Calculated results with some random noise added

Crystal; Space group; Case; Method; Remark; Result
GaN (gallium(III) nitride); -; H-Li pair (H_i–Li_Ga); approximate HSE; -; complex binding energy for Li_Ga′ + H_i^{•} ⇌ (Li_Ga–H_i)^{×} (isolated defects minus complex) 1.48 eV
monoclinic hafnium dioxide; P21/c; S-Lu pair (S_O–Lu_Hf); approximate HSE; a level of Lu_Hf–S_O may be missing; complex binding energy for Lu_Hf′ + S_O^{••} ⇌ (Lu_Hf–S_O)^{•} (isolated defects minus complex) 0.99 eV